## glassy Sb-Te-Ga (36 at.% Te and 13 at.% Ga, balance Sb)
ML-r²SCAN+D3 results
remark: a learned potential made the glass
formation energy E_f: -0.06 eV per atom

## Sn2BiTe (space group P63/mmc)
ML-r²SCAN+rVV10 results
rigidity modulus: 19.2 GPa